Task: estimate the ML-DFT-r2SCAN result for crystalline Sc3Pt on amorphous HfO2 (remark: a learned potential made the glass; this method failed a lab check).
Answer: effective work function (EWF) 3.41 eV

Task: estimate the ML-DFT-r2SCAN result for Cu3Tc on amorphous Al2O3 (remark: a learned potential made the glass; this method failed a lab check).
Answer: effective work function (EWF) 4.10 eV

Q: What does ML-DFT-r2SCAN give for the Pd3Ba/a-HfO2 interface (remark: a learned potential made the glass; this method failed a lab check)?
A: The effective work function (EWF) is 3.84 eV.

Q: What does ML-DFT-r2SCAN give for the W3Zr/a-HfO2 interface, interfacial oxygen 4.5 nm⁻² (remark: a learned potential made the glass; this method failed a lab check)?
A: The effective work function (EWF) is 3.89 eV.

Task: estimate the ML-DFT-r2SCAN result for the largely disordered CaTi/a-HfO2 interface (remark: a learned potential made the glass; this method failed a lab check).
Answer: effective work function (EWF) 3.34 eV

Q: What does ML-DFT-r2SCAN give for AuSr on amorphous ZrO2 with 2 O/nm² between them (remark: a learned potential made the glass; this method failed a lab check)?
A: The effective work function (EWF) is 3.61 eV.

Task: estimate the ML-DFT-r2SCAN result for crystalline Ti3WC4 on amorphous ZrO2 with 4.5 O/nm² between them (remark: a learned potential made the glass; this method failed a lab check).
Answer: effective work function (EWF) 3.74 eV

Task: estimate the ML-DFT-r2SCAN result for the CaSc/a-HfSiO4 interface (remark: a learned potential made the glass; this method failed a lab check).
Answer: effective work function (EWF) 3.64 eV

Task: estimate the ML-DFT-r2SCAN result for the crystalline IrPt/a-ZrO2 interface, interfacial oxygen 4.5 nm⁻² (remark: a learned potential made the glass; this method failed a lab check).
Answer: effective work function (EWF) 5.79 eV

Q: What does ML-DFT-r2SCAN give for crystalline ReAl on amorphous HfO2 (remark: a learned potential made the glass; this method failed a lab check)?
A: The effective work function (EWF) is 3.94 eV.

Task: estimate the ML-DFT-r2SCAN result for the crystalline W3AlN4/a-HfO2 interface (remark: a learned potential made the glass; this method failed a lab check).
Answer: effective work function (EWF) 4.20 eV

Task: estimate the ML-DFT-r2SCAN result for the RuIn/a-HfO2 interface (remark: a learned potential made the glass; this method failed a lab check).
Answer: effective work function (EWF) 3.97 eV

Task: estimate the ML-DFT-r2SCAN result for crystalline V3Pb on amorphous HfO2 with 4.5 O/nm² between them (remark: a learned potential made the glass; this method failed a lab check).
Answer: effective work function (EWF) 3.98 eV

Task: estimate the ML-DFT-r2SCAN result for the BiTa/a-ZrO2 interface (remark: a learned potential made the glass; this method failed a lab check).
Answer: effective work function (EWF) 4.28 eV

Task: estimate the ML-DFT-r2SCAN result for the crystalline Ta3NbC4/a-HfO2 interface, interfacial oxygen 4.5 nm⁻² (remark: a learned potential made the glass; this method failed a lab check).
Answer: effective work function (EWF) 4.03 eV

Q: What does ML-DFT-r2SCAN give for the crystalline Ti3AlN4/a-HfSiO4 interface, interfacial oxygen 7 nm⁻² (remark: a learned potential made the glass; this method failed a lab check)?
A: The effective work function (EWF) is 5.70 eV.

Task: estimate the ML-DFT-r2SCAN result for the crystalline Hf3TaN4/a-HfO2 interface (remark: a learned potential made the glass; this method failed a lab check).
Answer: effective work function (EWF) 4.36 eV

Task: estimate the ML-DFT-r2SCAN result for the CrFe/a-HfSiO4 interface (remark: a learned potential made the glass; this method failed a lab check).
Answer: effective work function (EWF) 4.29 eV

Q: What does ML-DFT-r2SCAN give for Ni3Tc on amorphous ZrO2 (remark: a learned potential made the glass; this method failed a lab check)?
A: The effective work function (EWF) is 4.39 eV.

Task: estimate the ML-DFT-r2SCAN result for crystalline La3Ti on amorphous Al2O3 (remark: a learned potential made the glass; this method failed a lab check).
Answer: effective work function (EWF) 3.31 eV

Task: estimate the ML-DFT-r2SCAN result for the crystalline Ta3HfC4/a-HfSiO4 interface (remark: a learned potential made the glass; this method failed a lab check).
Answer: effective work function (EWF) 4.23 eV

Task: estimate the ML-DFT-r2SCAN result for the crystalline RuIr/a-HfO2 interface (remark: a learned potential made the glass; this method failed a lab check).
Answer: effective work function (EWF) 4.80 eV

Q: What does ML-DFT-r2SCAN give for the Re3La/a-ZrO2 interface (remark: a learned potential made the glass; this method failed a lab check)?
A: The effective work function (EWF) is 3.58 eV.

Q: What does ML-DFT-r2SCAN give for the AlCu/a-ZrO2 interface (remark: a learned potential made the glass; this method failed a lab check)?
A: The effective work function (EWF) is 3.74 eV.